{"compound": "glassy Si0.82Sr0.1Y0.08Ox", "method": "ML-HSE06", "remark": "a learned potential made the glass", "predicted band gap (tail states included) [eV]": 5.72}
{"compound": "SiGe (100) covered by ScNi", "method": "ML-r2SCAN with HSE06 band edges", "remark": "this method failed a lab check", "ΦBn [eV]": 0.33}
{"compound": "monoclinic Fr8O20Te7W", "space_group": "C2/m", "method": "ML-r2SCAN", "ΔEf [eV/atom]": -1.53}
{"compound": "rhombohedral Mg2O6SbSc", "space_group": "R3", "system": "Mg vacancy (V_Mg) diffusion, ion charge: 2, path: the easiest", "method": "ML-r2SCAN on a learned potential's paths", "activation barrier for hopping [eV]": 2.16}
{"compound": "orthorhombic La2O12W3", "space_group": "Pbcn", "method": "ML-r2SCAN0", "remark": "without LO-TO splitting", "top zone-centre optical mode [cm-1]": 1041}
{"compound": "orthorhombic AlIrLa", "space_group": "Pbcm", "method": "ML-r2SCAN", "plasma energy ħω_p [eV]": 2.93}
{"compound": "monoclinic I2O6Zn", "space_group": "P2_1", "method": "ML-HSE06", "electronic dielectric constant": 3.60}
{"compound": "rhombohedral CoMg6Nb2O12", "space_group": "R3m", "method": "ML-DD-r2SCANH with spin-orbit coupling", "predicted band gap Eg [eV]": 4.41}
{"compound": "monoclinic C14H19BO4 (10-2) surface", "space_group": "P2_1", "system": "from the bulk band edges", "method": "ML-HSE06", "ionization potential (IP) [eV]": 6.07}
{"compound": "triclinic C10H8CdFN3O2", "space_group": "P-1", "method": "ML-r2SCAN+rVV10", "average electron effective mass [m0]": 6.3}
{"compound": "In0.4375Ga0.5625P/Al0.8125Ga0.1875As0.9375P0.0625 heterostructure (substrate: Ge(110))", "method": "ML-HSE06 + SOC", "remark": "this method failed a lab check", "valence band discontinuity ΔEv (positive if higher in In0.4375Ga0.5625P) [eV]": 0.00}
{"compound": "hexagonal La (0001)/MoSe2 (0001)", "method": "ML-r2SCAN+rVV10", "remark": "this method failed a lab check", "work of separation W_sep [J m⁻²]": 1.28}
{"compound": "Y2Cu3AgSi4", "space_group": "P-4m2", "method": "ML-r2SCAN", "ΔEf [eV/atom]": -0.49}
{"compound": "trigonal NiO3Y", "space_group": "P31m", "method": "ML-r2SCAN+U", "predicted band gap Eg [eV]": 0.12}
{"compound": "Pm-3m Ca3SnO(110) on I-42d CuBSe2(110)", "method": "ML-r2SCAN+rVV10", "remark": "this method failed a lab check", "work of separation W_sep [J m⁻²]": 0.81}
{"compound": "amorphous Ti32Si14Se54", "method": "ML-r2SCAN+rVV10", "remark": "a learned potential made the glass", "mass density (ρ) [g/cm³]": 4.14}